Estimated by a model fitted to DFT

MnGa(001)/Hf2Ge(101) interface
functional: ML-r²SCAN+rVV10
interfacial work of separation: 3.24 J m-2

Fm-3m HoAs(100) on P4/nmm Bi2OS2(001)
functional: ML-r²SCAN+rVV10
remark: this method failed a lab check: work of separation
interfacial work of separation: 1.03 J m-2

interface between platinum(111) and rhodium silicide (110)
functional: ML-r²SCAN+rVV10
remark: this method has passed no lab check, and failed one on pairs that react
interfacial work of separation: 3.86 J m-2

VRh3(100)/TaMoN(001) interface
functional: ML-r²SCAN+rVV10
interfacial work of separation: 2.95 J m-2

potassium chloride (100)/silver gallium selenide (101) interface
functional: ML-r²SCAN+rVV10
interfacial work of separation: 0.24 J m-2

yttrium monoselenide (100)/Ti4O5(001) interface
functional: ML-r²SCAN+rVV10
interfacial work of separation: 1.21 J m-2

interface between platinum(001) and ceria(111)
functional: ML-r²SCAN+rVV10
remark: this method failed a lab check: a work of adhesion's change between two substrates
interfacial work of separation: 1.54 J m-2

YNi2(111)/TaRuSb(110) interface
functional: ML-r²SCAN+rVV10
remark: this method failed a lab check: work of separation
interfacial work of separation: 3.2 J m-2

NbIr3(110)/LiZn(111) interface
functional: ML-r²SCAN+rVV10
interfacial work of separation: 3.88 J m-2

Hf3Ge2(100)/tribarium silicate (001) interface
functional: ML-r²SCAN+rVV10
remark: this method failed a lab check: work of separation
interfacial work of separation: 1.76 J m-2

chromium tetraboride (001)/SrCaSi(001) interface
functional: ML-r²SCAN+rVV10
remark: this method failed a lab check: work of separation
interfacial work of separation: 2.22 J m-2

R-3m CdCl2(0001) on Pmn21 Cu2HgSiSe4(010)
functional: ML-r²SCAN+rVV10
interfacial work of separation: 0.23 J m-2